To the reader: each result here is what a machine-learned model estimates the named functional would give, not a calculation or measurement. Some random noise has been added.

Here the defect-defect binding energy for one Fe atom in an interstitial position with one Sc atom in an interstitial position as its nearest neighbour in zinc-blende GaAs (remark: all defects neutral) is given by surrogate HSE06 as about 1.5 eV.
For a single Al interstitial and a single Bi atom replacing In in adjacent positions in the InP (F-43m) lattice (remark: all defects neutral), surrogate HSE06 gives the binding energy as about 0.7 eV.
Based on surrogate HSE06, the defect-defect binding energy for a defect pair in InP (F-43m) with substitutional Ca on the In site next to a single Ti interstitial (remark: all defects neutral) is estimated at about 1.8 eV.
Estimated neutral complex binding energy for a single Ti interstitial directly beside Sb substituting for Si in SiC (P63mc) (surrogate HSE06): 0.4 eV.
Entry for substitutional P on the Sn site next to substitutional C on the O site in SnO2: surrogate HSE06 defect binding energy (pair and separate parts all uncharged, positive means bound) = 2.8 eV.
Note that the surrogate HSE06 pair binding strength (energy by which the neutral pair lies below its separate neutral constituents) for Hf at an interstitial site in the first coordination shell of substitutional Si on the F site in CaF2 is 2.79 eV.
Density functional theory with surrogate HSE06 puts the association energy (energy released on pairing, with all species neutral) for the P_Sn substitutional defect in the first coordination shell of the Mo interstitial in SnO at 0.3 eV.
Based on surrogate HSE06, the defect-defect binding energy for a single F interstitial and H on the P sublattice in adjacent positions in the GaP (F-43m) lattice (remark: all defects neutral) is estimated at 3.2 eV.
The surrogate HSE06 number for the binding energy (cost of moving the two defects far apart, all species neutral) of interstitial Fe with Bi occupying one O site as its nearest neighbour in zircon, ZrSiO4 is 3.0 eV.
The entry for the Na_i defect as a nearest neighbour of the As-on-N substitution in wurtzite GaN records the surrogate HSE06 binding energy (neutral pair relative to its separate neutral parts, positive if bound) as 0.53 eV.
The surrogate HSE06 functional places the neutral complex binding energy for the B monovacancy and Sb occupying one B site on neighbouring sites in BAs at 1.97 eV.
With surrogate HSE06, the neutral complex binding energy for an interstitial Cl atom directly beside an extra Cu atom between lattice sites in zinc-blende ZnSe is 1.9 eV.
For the nearest-neighbour configuration of a single S interstitial and Br at a site normally held by C in 4H-SiC, surrogate HSE06 gives the defect binding energy (pair and separate parts all uncharged, positive means bound) as 2.1 eV.
